Estimated by a model fitted to DFT

| compound | method | remark | W_sep [J m-2] |
|---|---|---|---|
| Be (10-10)/BPO4 (100) interface | surrogate r²SCAN+rVV10 | this method failed a lab check: work of separation | 0.7 |
| P3121 BeF2(10-10) on Cmcm TlI(010) | surrogate r²SCAN+rVV10 | - | 0.4 |
| SiC (100) (F-43m)/NaMgAs (101) interface | surrogate r²SCAN+rVV10 | - | 2.1 |
| Fm-3m Li2Se(111) on F-43m CdSe(111)A | surrogate r²SCAN+rVV10 | - | 0.6 |
| CuCrO2 (1-102)/CsCuO (110) interface | surrogate r²SCAN+rVV10 | - | 0.5 |
| KN3 (100)/hexagonal CdS (10-10) interface | surrogate r²SCAN+rVV10 | - | 0.3 |
| In (110)/monoclinic HfZrO4 (001) [ferroelectric hafnia (100)] interface | surrogate r²SCAN+rVV10 | this method failed a lab check: work of separation | 0.5 |
| Fm-3m Cu(100) on P4/mbm RbAlF4(100) | surrogate r²SCAN+rVV10 | this method failed a lab check: work of separation | 0.4 |